Calculated results with some random noise added

We ran approximate r2SCAN meta-GGA on diffusion of interstitial P in ZrHfO4 (Pc, #7) (ordered ferroelectric, charge state +5) (remark: r2SCAN's barrier changed by -0.33 eV from the smaller supercell to the larger, so it may not be converged in the cell's size) and found that its barrier to migration in the [1 0 0] direction is 1.66 eV. We ran approximate HSE06 hybrid DFT on diffusion of interstitial Sb in ZnSe (charge state +3) and found that its 3D migration energy barrier E_m is 0.01 eV. When diffusion of interstitial La in TiO2 (P4_2/mnm, #136) (rutile, charge state +3) is calculated with approximate r2SCAN meta-GGA (remark: The r2SCAN search in the smaller supercell gave a path whose top lies 0.3 eV above this path's highest saddle in that same cell; r2SCAN's barrier changed by -0.38 eV from the smaller supercell to the larger, so it may not be converged in the cell's size; In r2SCAN a form with the displaced host atom further from the guest, or the host further rearranged, lies up to 0.7 eV below the lowest compact form), the 3D migration energy barrier E_m is 1.63 eV. When migration of the S_P–V_P pair in GaP (charge state -2) is calculated with approximate HSE06 hybrid DFT, the 3D migration energy barrier E_m is 3.05 eV. When diffusion of interstitial W in Sc2O3 (Ia-3, #206) (bixbyite, charge state +6) is calculated with approximate r2SCAN meta-GGA (remark: r2SCAN's barrier changed by -1.05 eV from the smaller supercell to the larger, so it may not be converged in the cell's size; In r2SCAN a form with the displaced host atom further from the guest, or the host further rearranged, lies up to 1.3 eV below the lowest compact form), the 3D migration energy barrier E_m is 2.47 eV. When diffusion of interstitial Ge in Al5Y3O12 (Ia-3d, #230) (garnet, charge state +2) is calculated with approximate HSE06 hybrid DFT, the barrier to migration in the [1 1 -1] direction is 0.83 eV. We ran approximate r2SCAN meta-GGA on migration of the In_Co–V_Co pair in Co (P6_3/mmc, #194) (hcp) and found that its 3D migration energy barrier E_m is 0.68 eV. We ran approximate HSE06 hybrid DFT on Mg migration by the interstitial mechanism in SnO2 (P42/mnm) (rutile, charge +2) and found that its barrier to migration in the [0 0 1] direction is 0.34 eV. When Ta migration by the interstitial mechanism in Al2O3 (R-3c) (corundum, charge +2, unpaired electrons: 1) is calculated with approximate r2SCAN meta-GGA, the barrier to migration in the [0 0 1] direction is 2.36 eV. We ran approximate HSE06 hybrid DFT on diffusion of interstitial Ta in BAs (F-43m, #216) (zinc-blende, charge state 0, unpaired electrons: 1) and found that its 3D migration energy barrier E_m is 3.46 eV. We ran approximate r2SCAN meta-GGA on diffusion of interstitial Ag in Ge (charge state +1) and found that its 3D migration energy barrier E_m is 0.21 eV. When migration of the Zr_Ga–V_Ga pair in GaN (charge state -2) is calculated with approximate r2SCAN meta-GGA, the 3D migration energy barrier E_m is 2.73 eV. When Ag migration by the interstitial mechanism in SrTiO3 (I4/mcm) (tetragonal, charge +2, unpaired electrons: 1) is calculated with approximate r2SCAN meta-GGA, the 3D migration energy barrier E_m is 1.97 eV. We ran approximate r2SCAN meta-GGA on diffusion of interstitial Hf in GaAs (charge state +1, unpaired electrons: 3) (remark: The search reached its limit of time before it had tried every likely hop, so a lower path is likelier than usual; If the spin changes on the way, to 1 unpaired electrons, the barrier in r2SCAN could be as low as 0.88 eV) and found that its 3D migration energy barrier E_m is 1.57 eV. We ran approximate r2SCAN meta-GGA on diffusion of interstitial W in Y2O3 (Ia-3, #206) (bixbyite, charge state +2, unpaired electrons: 2) and found that its 3D migration energy barrier E_m is 2.37 eV. We ran approximate r2SCAN meta-GGA on Hf migration by the interstitial mechanism in ZrSiO4 (I41/amd) (zircon-type, charge +2) (remark: In r2SCAN a form with the displaced host atom further from the guest, or the host further rearranged, lies up to 0.1 eV below the lowest compact form) and found that its barrier to migration in the [0 0 1] direction is 0.27 eV.